Surrogate-model predictions

When hexagonal Zr (10-10) on a W (110) [Im-3m] substrate is calculated with ML-predicted r2SCAN+rVV10, the work of separation is 4.92 J/m².
When hexagonal Ti2GaC (0001) on a cubic HoTl (111) substrate is calculated with ML-predicted r2SCAN+rVV10, the work of separation is 3.02 J/m².
When hexagonal Co (10-11) on a cubic VH2 (111) substrate is calculated with ML-predicted r2SCAN+rVV10, the work of separation is 3.58 J/m².
We ran ML-predicted r2SCAN+rVV10 on Fm-3m Ag(110) on Fm-3m Pt(100) and found that its work of separation is 3.33 J/m².
When C2/m NbSb2(001) on Ama2 Sr2GeSe4(010) is calculated with ML-predicted r2SCAN+rVV10 (remark: this method failed a lab check: work of separation), the work of separation is 1.05 J/m².
We ran ML-predicted r2SCAN+rVV10 on hexagonal Ti2InN (0001) on an orthorhombic Ni2Ge (001) substrate and found that its work of separation is 5.08 J/m².
We ran ML-predicted r2SCAN+rVV10 on cubic K3OI (110) on a tetragonal MgH2 (100) substrate and found that its work of separation is 0.26 J/m².
When W(110) on TaB(101) (CrB structure) is calculated with ML-predicted r2SCAN+rVV10 (remark: this method has passed no lab check, and failed one on pairs that react), the work of separation is 4.78 J/m².
When cubic ZrN (100) on a tetragonal PdS (001) substrate is calculated with ML-predicted r2SCAN+rVV10 (remark: this method failed a lab check: work of separation), the work of separation is 2.45 J/m².
When tetragonal Mo3B2 (110) on a tetragonal SrNb4O6 (001) substrate is calculated with ML-predicted r2SCAN+rVV10, the work of separation is 1.96 J/m².
When cubic NdTe (100) on a cubic YH2 (111) substrate is calculated with ML-predicted r2SCAN+rVV10, the work of separation is 0.91 J/m².
We ran ML-predicted r2SCAN+rVV10 on hexagonal MnSb (10-11) on a monoclinic Ni3Sn4 (100) substrate and found that its work of separation is 2.47 J/m².
When AgMg (110) deposited on fluorite-structured BaF2 (111) is calculated with ML-predicted r2SCAN+rVV10 (remark: this method failed a lab check: a work of adhesion's change between two substrates), the work of separation is 0.49 J/m².
We ran ML-predicted r2SCAN+rVV10 on cubic YbPd (110) on a hexagonal Ba4Ta2O9 (10-10) substrate (remark: this method failed a lab check: work of separation) and found that its work of separation is 0.88 J/m².
We ran ML-predicted r2SCAN+rVV10 on cubic TlCl (100) on a cubic KH (100) substrate and found that its work of separation is 0.3 J/m².
We ran ML-predicted r2SCAN+rVV10 on orthorhombic CrB (111) on a hexagonal Y5Ge3 (10-10) substrate and found that its work of separation is 3.18 J/m².
When hexagonal Tm (0001) on an orthorhombic TiGe2 (111) substrate is calculated with ML-predicted r2SCAN+rVV10, the work of separation is 3.1 J/m².
When hexagonal V2AlC (0001) on a hexagonal MoN (11-20) substrate is calculated with ML-predicted r2SCAN+rVV10, the work of separation is 5.17 J/m².
We ran ML-predicted r2SCAN+rVV10 on cubic HoRh (100) on an orthorhombic AgCuS (100) substrate (remark: this method failed a lab check: work of separation) and found that its work of separation is 2.62 J/m².
When cubic SrMg (110) on a cubic Nb (111) substrate is calculated with ML-predicted r2SCAN+rVV10, the work of separation is 2.06 J/m².
We ran ML-predicted r2SCAN+rVV10 on hexagonal Hf (0001) on a cubic Rb2S (111) substrate (remark: this method failed a lab check: work of separation) and found that its work of separation is 0.75 J/m².
We ran ML-predicted r2SCAN+rVV10 on Mo (110) deposited on wolframite-structured MgWO4 (−111) (remark: this method failed a lab check: a work of adhesion's change between two substrates) and found that its work of separation is 1.77 J/m².
When hexagonal AlN (10-10) on an orthorhombic RuP2 (001) substrate is calculated with ML-predicted r2SCAN+rVV10, the work of separation is 2.39 J/m².
We ran ML-predicted r2SCAN+rVV10 on cubic NdPt2 (111) on a tetragonal TiAl (001) substrate and found that its work of separation is 3.89 J/m².
We ran ML-predicted r2SCAN+rVV10 on Fm-3m Ag(110) on Pm-3m HoTl(100) and found that its work of separation is 2.48 J/m².
When Pm-3m NdHg(110) on P63mc MoN(11-20) is calculated with ML-predicted r2SCAN+rVV10, the work of separation is 2.86 J/m².
We ran ML-predicted r2SCAN+rVV10 on tetragonal MnIr (110) on a monoclinic LaNbO4 (22-1) substrate (remark: this method failed a lab check: work of separation) and found that its work of separation is 1.56 J/m².
When cubic K2Te (111) on a cubic BaSnO3 (100) substrate is calculated with ML-predicted r2SCAN+rVV10, the work of separation is 0.84 J/m².
When cubic ScB12 (110) on a rhombohedral Ca2PI (10-14) substrate is calculated with ML-predicted r2SCAN+rVV10 (remark: this method failed a lab check: work of separation), the work of separation is 1.63 J/m².
We ran ML-predicted r2SCAN+rVV10 on monoclinic Ni3Sn4 (20-1) on a rhombohedral Al4C3 (0001) substrate (remark: this method failed a lab check: work of separation) and found that its work of separation is 1.28 J/m².
We ran ML-predicted r2SCAN+rVV10 on C2/m TaTe2(20-1) on Fm-3m Ir(111) and found that its work of separation is 1.54 J/m².
When Pm-3m HfRu(110) on Pm-3m Sc3InN(110) is calculated with ML-predicted r2SCAN+rVV10, the work of separation is 2.72 J/m².